## P-62m SrP(10-10) on P-4m2 InGaSb2(001) [zincblende (100)]
ML-r²SCAN+rVV10 results
remark: this method failed a lab check
separation work: 1.22 J m-2

## TbN(100) deposited on KMgF₃(100)
ML-r²SCAN+rVV10 results
remark: this method failed a lab check
separation work: 0.98 J m-2

## NaF(100) deposited on Sb₂Te₃(0001)
ML-r²SCAN+rVV10 results
remark: this method failed a lab check
separation work: 0.21 J m-2

## Nb₄AlC₃(0001) deposited on ZrGe₂(010)
ML-r²SCAN+rVV10 results
remark: this method failed a lab check
separation work: 4.31 J m-2